Machine-learning estimates, not calculations

1. Fe₂O₃(101̄1) [R3̄c]/GaN(101̄0) [P6₃mc] interface: ML-predicted r2SCAN+rVV10 work of separation (WoS) 1.81 J m-2